Estimates, from a fitted model

Columns: ML-estimated Debye temperature [K]; ML-estimated coefficient of thermal conductivity [W/(cm K)]; ML-estimated Young's modulus [GPa]; ML-estimated mean atomic volume [Å^3]
CaPSn: 276 0.176 70 25.6
LiSiNi₂: 455 0.79 170 10.64
ZnGe0.99Si0.01As2 (I-42d): 321 0.088 100 22.5
NdCrSb₃: 220 0.088 80 24.3
La₂.₉₅Nd₀.₀₅Ni₂B₂N₃: 328 0.141 170 14.19
Hf3B0.58Ga0.42: 263 0.087 180 18.98
SrRh₂Si₂: 353 0.334 170 17.61
CsSmTe2: 160 0.0113 40 40.1